Neural-network predictions for known or invented materials

a-SiScTiMgON (23.6 at.% Si, 7.2 at.% Sc, 3.8 at.% Ti, 3.4 at.% Mg, 47.7 at.% O and 14.2 at.% N) | an ML model of a learned potential | ρ_mass: 2.86 g cm⁻³
a-Te-Ge-Sb (30 at.% Ge and 6 at.% Sb, balance Te) | an ML model of a learned potential | ρ_mass: 5.50 g cm⁻³
amorphous Al70Si30 oxynitride with 32% N | an ML model of a learned potential | ρ_mass: 2.89 g cm⁻³
a-SiYLaON (22.2 at.% Si, 10.4 at.% Y, 4.4 at.% La, 55.4 at.% O and 7.6 at.% N) | an ML model of a learned potential | ρ_mass: 3.80 g cm⁻³